Learned estimates of DFT results (not calculations)

With ML-r2SCAN+rVV10, we obtain for amorphous Hf79Si11La10 oxynitride with 50% N (remark: a learned potential made the glass) a formation energy of -2.63 eV/atom.